Estimates, from a fitted model

compound | ML-estimated thermal conductivity [W/(m K)]
rubidium cesium silver telluride (Rb₀.₀₅Cs₀.₉₅Ag₅Te₃) is 0.173
sodium bismuth sulfide (Na₃BiS₃) is 0.91
Nb₃In₀.₅₂₂₈Te₄Br₀.₀₁₆₂ is 1.51
NiGeO3 (R3c) is 10.3
In₈As₇P is 10.2
Na₃NbS₃.₇₂Se₀.₂₈ is 0.95
SrCaCd2Sn2As4 is 0.97
Ir₄WS₁₂Si₂ is 5.5